At the ML-r2SCAN with HSE06 band edges level, chromium replacing titanium (CrTi) in Ti₃O₃N₂ (Cmcm, no. 63) (remark: further charges may be stable) shows a charge-state transition level (0/1−) referenced to the VBM of 1.36 eV.
According to ML-DFT-HSE06, interstitial tantalum (Taᵢ) in aluminum tantalate (AlTaO₄) (P2/c, no. 13) (remark: further charges may be stable) has a charge-state transition level (0/1−) referenced to the VBM of 4.70 eV.
According to ML-DFT-HSE06, zirconium replacing scandium (ZrSc) in BiSc(BO₃)₂ (R3̄, no. 148) (remark: further charges may be stable) has a charge-state transition level (0/1−) referenced to the VBM of 4.32 eV.
According to ML-r2SCAN+rVV10 with HSE06 band edges, the mercury vacancy (VHg) in mercury sulfide (HgS) (P3₂21, no. 154) (remark: further charges may be stable) has a charge-state transition level (0/1−) referenced to the VBM of 0.97 eV.
At the ML-DFT-HSE06 level, lithium replacing calcium (LiCa) in Sr₂CaP₂ (Ibam, no. 72) (remark: further charges may be stable) shows a charge-state transition level (0/1−) referenced to the VBM of 0.15 eV.
According to ML-r2SCAN with HSE06 band edges, arsenic replacing silicon (AsSi) in BeCdSi₂P₄ (I4̄, no. 82) (remark: further charges may be stable) has a charge-state transition level (0/1−) referenced to the VBM of 1.89 eV.
According to ML-DFT-HSE06, aluminum replacing hafnium (AlHf) in BaHfN₂ (P4/nmm, no. 129) (remark: further charges may be stable) has a charge-state transition level (0/1−) referenced to the VBM of 0.57 eV.
According to ML-r2SCAN with HSE06 band edges, the silicon vacancy (VSi) in PoSiO₄ (I4₁/a, no. 88) (remark: further charges may be stable) has a charge-state transition level (0/1−) referenced to the VBM of 1.36 eV.